Approximate values: calculated results with some random noise added.

Property: ΔE_seg per defect; system: the O-doped Ru (11-23) GB (interstitial site 2); approximate r2SCAN (VASP, on a learned potential's structure, cutoff ev: 450, mesh ang: 32, semicore: True) value: about -1.64 eV.
Approximate r2SCAN+rVV10 | a film of SiGe (110) on ZnGeP₂ (110) | ideal work of separation | 2.23 J/m2
With exchange and correlation described by approximate r2SCAN (Ansatz, relaxing), the ΔE_seg per defect for a (10-12) grain boundary in Ru with S substituted at the small-volume site is -1.9 eV.
Property: ideal work of separation; system: a film of cubic ZrO₂ (110) on zinc-blende BN (110); approximate r2SCAN+rVV10 value: about 2.17 J/m2.
System: H in an interstitial position neighboring La at the Hf position (Hᵢ–La(Hf)) in ZrHfO₄ (Pc, monoclinic, ordered alloy); functional: approximate r²SCAN; (+1/0) thermodynamic transition level above the valence band edge: 0.13 eV.
Next is Sb on Ge's site next to interstitial H in diamond-cubic Ge (Fd-3m), where approximate HSE puts the binding energy (neutral pair from neutral constituents, isolated defects minus complex) at about 1.45 eV.
Our approximate r²SCAN estimate of the upper bound on the 3D migration barrier for Zr migration by the interstitial mechanism in Al2O3 (R-3c, corundum, charge +2) is 3.30 eV.
As for C on Al's site next to N on O's site in alpha-Al2O3 (R-3c) (remark: C_Al–N_O(+4) has rearranged away from the named sites), the metastable (+4/+3) thermodynamic transition level above the valence band edge with approximate HSE comes out at about 1.00 eV.
If approximate HSE is used for As_Ge or As_Si at the Si₀.₅Ge₀.₅/Ge(001) heterointerface (1.55×10¹⁴ atoms/cm²) (remark: the alloy is an ordered stand-in), the resulting interfacial segregation energy (Ge bulk reference) is about -0.15 eV.
For the E(solute in Si) − E(solute in Si₀.₇₅Ge₀.₂₅) for Ga_Ge or Ga_Si at the interface between Si and the Si₀.₇₅Ge₀.₂₅(001) substrate (1.66×10¹⁴ atoms/cm²) (remark: the alloy is an ordered stand-in), the approximate r²SCAN value is about 0.1 eV.
